# ML estimates for materials that may not exist

compound; space group; system; functional; remark; result
CaIr; Pm-3m; neutral missing Ir atom, Ir-rich conditions; ML-r2SCAN; -; energy of formation -0.01 eV
KLi2AcSb2; P-3m1; Nd substituting for K, at the chemical potential limit most favorable to the defect; ML-r2SCAN+rVV10 with HSE06 band edges; further charges may be stable; defect formation energy at mid-gap 0.20 eV